# Estimates from a network trained on simulations

crystal  symmetry  method  work function [eV]
cubic GaRh₂Ta(1 1 1) slab  Fm3̄m  ML-DFT (r2SCAN)  5.0